Calculated results with some random noise added

cubic BN, C at a site normally held by N paired with Mg at a site normally held by B at nearest-neighbour distance | approximate HSE06 | neutral-state association energy 2 eV
m-HfO2, complex of a La_Hf substitution and a hydrogen interstitial | approximate HSE06 | binding energy (positive if they attract) (between neutral defects) 5.13 eV
diamond cubic Si (space group Fd-3m), complex of substitutional zinc on the silicon sublattice and a nickel atom at an interstitial site | approximate HSE06 | binding energy of the complex formed via Zn_Si(-1) + Ni_i(0) → Zn_Si–Ni_i(-1) 0.68 eV
HfZrO4 (space group Pc), substitutional La on the Zr site and one Ga atom in place of a host Hf atom on neighbouring sites, an ordered alloy | approximate HSE06 | binding energy for Ga_Hf(-1) + La_Zr(-1) → Ga_Hf–La_Zr(-2) -0.06 eV